Compound & Space group & Theory & ρ(300 K) [micro-ohm cm] \\
\hline
Ti$_5$Sc$_4$C$_3$ & R$\bar{3}$m & ML-r²SCAN & 52 \\
HfSnS & P4/nmm & ML-r²SCAN & 33.8 \\
EuZn & Pm$\bar{3}$m & ML-GGA-PBEsol & 21.6 \\
Sr$_8$PdZn$_2$ & C2/m & ML-r²SCAN & 68 \\
PdTe & P6$_3$/mmc & ML-r²SCAN & 28.2 \\
Lu$_4$Te$_5$ & I4/m & ML-r²SCAN & 37.7 \\
Sr$_3$Al$_{11}$ & Immm & ML-r²SCAN & 24.4 \\
Al$_2$GaFe$_8$Pd$_8$ & I4/mmm & ML-r²SCAN & 10.2 \\
Ba$_6$Na$_3$Ag$_{11}$Bi$_8$O$_{36}$ & P$\bar{6}$2m & ML-r²SCAN & 77 \\
BaCa$_3$Zn$_2$ & C2/m & ML-PBEsol + spin-orbit coupling & 71 \\
TbTa$_5$C$_6$ & C2/m & ML-r²SCAN & 33.7 \\
TaB4 & P4/mbm & ML-r²SCAN & 19.6 \\
V$_2$CuH & R$\bar{3}$m & ML-r²SCAN & 25.4 \\
Ir$_3$Se$_8$ & R$\bar{3}$ & ML-r²SCAN & 167 \\
FMo2 & I4/mmm & ML-GGA-PBEsol & 17.0 \\
Sr6BPt3RhAu4 & Pm & ML-r²SCAN & 29.2 \\